1. SiS2 (silicon disulfide) (P21/c), bromine at the sulfur position (BrS), in the growth that favours it most: ML-r2SCAN+rVV10 with HSE06 band edges (remark: further charges may be stable) E_form (E_F at midgap) 1.4 eV
2. Ca4Bi2O (I4mm), Sn on Bi's site, in the growth that favours it most: ML-r2SCAN+rVV10 with HSE06 band edges (remark: further charges may be stable) E_form (E_F at midgap) 0.2 eV